Calculated results with some random noise added

GaN, gallium-site lithium next to the fluorine interstitial | approximate HSE06 (remark: Li_Ga–F_i can rearrange into a lower defect) | triple acceptor level (-2/-3) above E$_v$ 2.14 eV
α-quartz SiO$_2$ (P3$_2$21, no. 154), oxygen-site carbon next to oxygen-site nitrogen | approximate HSE06 (remark: C_O–N_O(-1) has rearranged away from the named sites; C_O–N_O(-1) may not be converged) | acceptor level (0/-1) above E$_v$ 5.26 eV
hexagonal La2O3 (P-3m1), Y on La's site next to interstitial O | approximate HSE06 | pair binding energy (positive = bound) for Y$_{La}$ (q = 0) + O$_{i}$ (q = 0) → (Y$_{La}$-O$_{i}$) (q = 0) -0.29 eV
4H-SiC (P63mc), Al on Si's site | approximate HSE06 | acceptor level (0/-1) above E$_v$ 0.63 eV
monoclinic HfO$_2$ (P2$_1$/c, no. 14), hafnium-site niobium next to hafnium-site strontium | approximate HSE06 (remark: the host may rearrange around Nb_Hf–Sr_Hf(+2); a lower state of Nb_Hf–Sr_Hf(+2) may be missing; the host may rearrange around Nb_Hf–Sr_Hf(+1)) | double donor level (+2/+1) above E$_v$ 0.31 eV
Al2O3 (C2/m), H migration by the interstitial mechanism, θ-phase, charge -1 | approximate r2SCAN | energy barrier for migration along [0 1 0] 1.36 eV
hcp Co (P6$_3$/mmc, no. 194), vacancy-assisted diffusion of substitutional indium on cobalt sites | approximate r2SCAN | E$_m$ (3D) 1.1 eV
Ge, substitutional indium dopant next to a monovacancy | approximate HSE06 | double acceptor level (-1/-2) below E$_c$ 0.33 eV
monoclinic ZrO$_2$ (P2$_1$/c, no. 14), zirconium-site niobium next to a native oxygen interstitial | approximate HSE06 | pair binding energy (positive = bound) for Nb$_{Zr}$ (q = +1) + O$_{i}$ (q = +1) → (Nb$_{Zr}$-O$_{i}$) (q = +2) -0.38 eV
rutile TiO$_2$ (P4$_2$/mnm, no. 136), titanium-site niobium next to the hydrogen interstitial | approximate HSE06 (remark: sensitive to the host's soft mode) | pair binding energy (positive = bound) for Nb$_{Ti}$ (q = 0) + H$_{i}$ (q = 0) → (Nb$_{Ti}$-H$_{i}$) (q = 0) -0.17 eV
MgO, migration of the nitrogen interstitial, 1- charge state | approximate r2SCAN | E$_m$ (3D) 1.12 eV
AlN, missing aluminum atom next to a missing nitrogen atom | approximate HSE06 | double donor level (+2/+1) above E$_v$ 1.23 eV
Si$_2$N$_2$O (Cmc2$_1$, no. 36), nitrogen-on-oxygen antisite defect next to an oxygen-on-nitrogen antisite defect | approximate HSE06 | donor level (+1/0) above E$_v$ 0.95 eV
cubic diamond (C), substitutional beryllium dopant next to a monovacancy | approximate HSE06 | double acceptor level (-1/-2) below E$_c$ 2.72 eV
InGaZnO$_4$ (P2/m, no. 10), gallium-on-zinc antisite defect next to indium-site tungsten, alloy with ordered site occupancy | approximate HSE06 (remark: Ga_Zn–W_In(+4) may not be converged; W_In(+3) may not be converged) | pair binding energy (positive = bound) for Ga$_{Zn}$ (q = +1) + W$_{In}$ (q = +3) → (Ga$_{Zn}$-W$_{In}$) (q = +4) -0.88 eV
bulk 2H-MoS$_2$ (P6$_3$/mmc, no. 194), migration of the gold interstitial, 1+ charge state | approximate r2SCAN (remark: r2SCAN's barrier changed by -0.11 eV from the smaller supercell to the larger, so it may not be converged in the cell's size) | 2D migration barrier in the (0 0 1) plane 0.18 eV